crystal, method, electron barrier [eV]
Au(001) on SrO(110) (rock salt structure), ML-r2SCAN+rVV10 with HSE06 band edges, 2.43
chromium(110)/yttrium fluoride (010) interface, ML-r2SCAN+rVV10 with HSE06 band edges, 3.38
thallium(0001)/molybdenum trioxide (100) interface, ML-r2SCAN+rVV10 with HSE06 band edges, 0.43
copper(111)/β-silicon nitride-structured silicon nitride (0001) interface, ML-r2SCAN+rVV10 with HSE06 band edges, 3.81
bismuth(0001)/yttrium disilicate (111) interface, ML-r2SCAN+rVV10 with HSE06 band edges, 3.00
Ir(111) on SrO-ended SrTiO3(001) (cubic perovskite structure), ML-r2SCAN+rVV10 with HSE06 band edges, 1.84
copper(111)/lithium gallate (010) interface, ML-r2SCAN+rVV10 with HSE06 band edges, 1.77
Ni(001) on BeAl2O4(101) (olivine structure), ML-r2SCAN+rVV10 with HSE06 band edges, 4.55
nickel(001)/yttrium tantalate (−111) interface, ML-r2SCAN+rVV10 with HSE06 band edges, 1.86
sodium(110)/rutile-structured titanium dioxide (101) interface, ML-r2SCAN+rVV10 with HSE06 band edges, 0.20
indium(101)/lanthanum gallate (100) interface, ML-r2SCAN+rVV10 with HSE06 band edges, 1.69
tantalum(110)/lithium aluminate (100) interface, ML-r2SCAN+rVV10 with HSE06 band edges, 1.99
platinum(001)/TiO2-ended barium titanate (001) interface, ML-r2SCAN+rVV10 with HSE06 band edges, 0.52
Al(001) on ZrSiO4(101) (zircon structure), ML-r2SCAN+rVV10 with HSE06 band edges, 2.01
nickel(111)/lanthanum phosphate (010) interface, ML-r2SCAN+rVV10 with HSE06 band edges, 3.64
In(101) on La-ended La2SiO5(010) (X1 oxyorthosilicate structure), ML-r2SCAN+rVV10 with HSE06 band edges, 2.13
niobium(110)/Zr-ended calcium zirconate (010) interface, ML-r2SCAN+rVV10 with HSE06 band edges, 1.60
rhenium(0001)/lanthanum phosphate (010) interface, ML-r2SCAN+rVV10 with HSE06 band edges, 3.40
nickel monoaluminide (110)/cadmium fluoride (111) interface, ML-r2SCAN+rVV10 with HSE06 band edges, 0.18
Ba(110) on NaCl(001) (rock salt structure), ML-r2SCAN+rVV10 with HSE06 band edges, 0.87
CuZn(110)/bismuth oxychloride (001) interface, ML-r2SCAN+rVV10 with HSE06 band edges, 0.16
NiAl(110) on CaF2(110) (fluorite structure), ML-r2SCAN+rVV10 with HSE06 band edges, 3.53
Cu3Au(111)/lanthanum oxyorthosilicate (100) interface, ML-r2SCAN+rVV10 with HSE06 band edges, 3.01
Pb(111) on SrHfO3(001) (orthorhombic perovskite structure), ML-r2SCAN+rVV10 with HSE06 band edges, 2.07
NiAl(110) on Sr-ended SrZrO3(010) (orthorhombic perovskite structure), ML-r2SCAN+rVV10 with HSE06 band edges, 1.48
silver(001)/potassium magnesium fluoride (110) interface, ML-r2SCAN+rVV10 with HSE06 band edges, 3.33
Pd(001) on Bi2O3(010) (bismite structure), ML-r2SCAN+rVV10 with HSE06 band edges, 1.64
Co(0001) on B2O3(01−11) (trigonal boria structure), ML-r2SCAN+rVV10 with HSE06 band edges, 3.38
Ga(010) on ZnF2(100) (rutile structure), ML-r2SCAN+rVV10 with HSE06 band edges, 1.17
indium(101)/molybdenum trioxide (100) interface, ML-r2SCAN+rVV10 with HSE06 band edges, 0.37
antimony(0001)/calcium molybdate (112) interface, ML-r2SCAN+rVV10 with HSE06 band edges, 0.79
iridium(001)/strontium orthotitanate (001) interface, ML-r2SCAN+rVV10 with HSE06 band edges, 0.70